Properties predicted by machine learning (not simulated directly)

Yb2FeO4 [Cmcm] by ML-r2SCAN+U => shear modulus μ 68 GPa